A fitted model's guesses for known or invented materials (not calculations)

ML-r2SCAN run on Sr2Ag4TeIn3 [P-4m2] finished: average imaginary part of the interband relative permittivity (800–2500 nm) = 34
ML-r2SCAN run on BaAgAl11 [P-6m2] finished: average imaginary part of the interband relative permittivity (800–2500 nm) = 92
ML-r2SCAN run on NiSn4 [I-43m] finished: average imaginary part of the interband relative permittivity (800–2500 nm) = 65
ML-r2SCAN run on ThAl3 [R-3m] finished: average imaginary part of the interband relative permittivity (800–2500 nm) = 55
ML-r2SCAN run on Sc2Pt2As3Ge [Cm] finished: average imaginary part of the interband relative permittivity (800–2500 nm) = 27
ML-r2SCAN run on GdTlGa [I2_12_12_1] finished: average imaginary part of the interband relative permittivity (800–2500 nm) = 34
ML-r2SCAN run on MnNiIn2 [Fm-3m] finished: average imaginary part of the interband relative permittivity (800–2500 nm) = 11
ML-r2SCAN run on YPtSi [Pnma] finished: average imaginary part of the interband relative permittivity (800–2500 nm) = 21
ML-r2SCAN+rVV10 run on Pt4SbTe3 [I4/mmm] finished: average imaginary part of the interband relative permittivity (800–2500 nm) = 48
ML-r2SCAN run on LaRh2N [P4/mmm] finished: average imaginary part of the interband relative permittivity (800–2500 nm) = 25
ML-r2SCAN run on Ca7MgRe2Ge4Au10 [P-4m2] finished: average imaginary part of the interband relative permittivity (800–2500 nm) = 31
ML-r2SCAN run on Ca4Pd2Co3 [C2/m] finished: average imaginary part of the interband relative permittivity (800–2500 nm) = 31
ML-r2SCAN run on La3Ga8Al3 [Fmmm] finished: average imaginary part of the interband relative permittivity (800–2500 nm) = 60
ML-r2SCAN run on La4Zn3Ag4Pd3 [Pnma] finished: average imaginary part of the interband relative permittivity (800–2500 nm) = 45
ML-r2SCAN run on TiTaMoMn [P4mm] finished: average imaginary part of the interband relative permittivity (800–2500 nm) = 47
ML-r2SCAN run on LaMn2TlGa3 [P4/mmm] finished: average imaginary part of the interband relative permittivity (800–2500 nm) = 39
ML-r2SCAN run on Nb2NiRh [I4/mmm] finished: average imaginary part of the interband relative permittivity (800–2500 nm) = 41
ML-r2SCAN run on AsIr2Zn [Fm-3m] finished: average imaginary part of the interband relative permittivity (800–2500 nm) = 23
ML-r2SCAN run on Ti2PdPtNb2In2 [P-4m2] finished: average imaginary part of the interband relative permittivity (800–2500 nm) = 43
ML-r2SCAN run on PtAgZn [C2/m] finished: average imaginary part of the interband relative permittivity (800–2500 nm) = 25
ML-r2SCAN run on Pd2AuZn16 [Pcca] finished: average imaginary part of the interband relative permittivity (800–2500 nm) = 49
ML-r2SCAN+rVV10 run on Ba2Pt2Sb [C2/c] finished: average imaginary part of the interband relative permittivity (800–2500 nm) = 17
ML-r2SCAN run on Zn3Hf2Sc3 [Pmmm] finished: average imaginary part of the interband relative permittivity (800–2500 nm) = 34
ML-r2SCAN run on HfSiAs [P4/nmm] finished: average imaginary part of the interband relative permittivity (800–2500 nm) = 16
ML-r2SCAN run on Y3Mg2Zn4IrRu2 [C2] finished: average imaginary part of the interband relative permittivity (800–2500 nm) = 44
ML-r2SCAN run on Ca3In8P4Ir4 [Cmmm] finished: average imaginary part of the interband relative permittivity (800–2500 nm) = 25
ML-r2SCAN run on Hf5Sn3B [P6_3/mcm] finished: average imaginary part of the interband relative permittivity (800–2500 nm) = 24
ML-r2SCAN run on Y3Ag2In3 [Cmcm] finished: average imaginary part of the interband relative permittivity (800–2500 nm) = 35
ML-r2SCAN run on La3RhSe2 [I4/mmm] finished: average imaginary part of the interband relative permittivity (800–2500 nm) = 10
ML-r2SCAN run on Mg16Fe4CoPt3 [P4/mmm] finished: average imaginary part of the interband relative permittivity (800–2500 nm) = 42
ML-r2SCAN run on Mn3CoAl4 [P4/mmm] finished: average imaginary part of the interband relative permittivity (800–2500 nm) = 33
ML-r2SCAN run on LaTiP2 [R-3m] finished: average imaginary part of the interband relative permittivity (800–2500 nm) = 15